Machine-learning estimates, not calculations

According to ML-estimated HSE06, the Ga_Al-N_Al pair in w-AlN (remark: shallow levels aren't counted) has a E(0/-1) − E_VBM of 3.22 eV.
According to estimated r2SCAN, the +2 state of Re interstitial in β-Ga2O3 has a migration barrier of 1.08 eV.
According to ML-HSE06, the nearest-neighbour configuration of one N atom in an interstitial position and Ga on the Y sublattice in bixbyite Y2O3 has a binding energy (positive if they attract) (Ga_Y(+1) + N_i(+2) → Ga_Y–N_i(+3)) of 1.41 eV.
According to ML-predicted HSE06, interstitial Fe in the first coordination shell of N occupying one O site in rhombohedral perovskite LaAlO3 has a Fermi-level-dependent binding energy at the valence band's top of -1.63 eV.
According to ML-HSE06, a nearest-neighbor pair of a V_Ga vacancy and Cu substituting for Ga in wurtzite GaN has a neutral binding energy of 1.42 eV.
At the estimated HSE06 level, a V_O vacancy beside substitutional Cu on the In sublattice in bixbyite In2O3 shows a binding energy (positive if they attract) (Cu_In(-2) + v_O(+2) → Cu_In–v_O(0)) of 2.43 eV.
At the ML-estimated HSE06 level, the Zn_C–V_C complex [0] in SiC (P63mc) (4H) shows a migration barrier of 4.83 eV.
At the ML-predicted HSE06 level, the Cr_i-H_i pair in silicon (remark: shallow levels aren't counted) shows a thermodynamic +1/0 level above the valence band of 0.24 eV.
According to ML-HSE06, Ga on P's site next to Sb on In's site in ZB InP has a binding energy of the +2 complex of 0.74 eV.
At the ML-estimated HSE06 level, Al on W's site next to Mo on W's site in tungstenite (WS2) (P63/mmc) shows a complex binding energy, Al_W(-3) + Mo_W(0) → Al_W–Mo_W(-3) of -0.24 eV.
According to ML-estimated HSE06, substitutional Ga on the N site adjacent to the Hf_Si substitutional defect in beta-Si3N4 (remark: shallow levels aren't counted) has a 0/-1 level, VBM-referenced of 3.84 eV.
According to surrogate HSE06, the B_Hf-I_O complex in monoclinic HfO2 has a fixed-charge binding energy for B_Hf(+1) + I_O(+5) → B_Hf–I_O(+6) of 4.57 eV.
At the ML-HSE06 level, F occupying one O site and the Cu interstitial side by side in alpha-quartz SiO2 (remark: shallow levels aren't counted) shows a ε(+3/+2) referenced to the valence band edge of 0.61 eV.
According to ML-predicted HSE06, a complex of a Li atom occupying a Ga site and Si replacing a Sb atom in cubic GaSb (remark: shallow levels aren't counted) has an energy of the -1/-2 transition below the conduction band bottom of 0.62 eV.
At the ML-HSE06 level, F on the O site next to Hf at a Zn site in B4 ZnO shows a binding energy (positive if they attract) (Fermi level at the conduction band's bottom) of -0.76 eV.
According to ML-HSE06, the B_Al-N_O complex in α-Al2O3 has a binding energy with pair and constituents neutral of 0.65 eV.
According to surrogate HSE06, Si substituting for Sr and the Zn-on-Sr substitution side by side in tetragonal SrTiO3 (remark: shallow levels aren't counted) has a 0/-2 level, VBM-referenced of 3.28 eV.
At the surrogate HSE06 level, the 1NN complex of a single Ag atom replacing Ga with a single Zr atom replacing Ga in zinc-blende GaAs shows a binding energy (positive if they attract) (between neutral defects) of 1.49 eV.
According to ML-estimated HSE06, a Cr interstitial beside a Si atom occupying a B site in h-BN (P63/mmc) has an energy lowering upon pairing, Si_B(+1) + Cr_i(+1) → Si_B–Cr_i(+2) of -0.63 eV.
According to surrogate HSE06, Sr_Sc with a neighbouring V_Sc carrying total charge -4 in bixbyite Sc2O3 has a migration enthalpy of 2.63 eV.
At the estimated r²SCAN level, vanadium migration by the interstitial mechanism in BAs (F-43m) (zinc-blende, charge +1) shows a migration barrier of 2.48 eV.
According to ML-HSE06, a complex of a Si_Ge substitution and a Sn_Ge substitution in diamond-cubic Ge has a binding energy with the Fermi level at the conduction band's bottom of 0.01 eV.
According to ML-HSE06, the C-on-Hf substitution next to a single Ge atom replacing Hf in zircon-type HfSiO4 (remark: shallow levels aren't counted) has a E_C − ε(+2/+1) of 6.85 eV.
According to ML-predicted r2SCAN, the +2 state of Zr_int in AlAs (zinc-blende) has a rate-limiting migration barrier of 1.91 eV.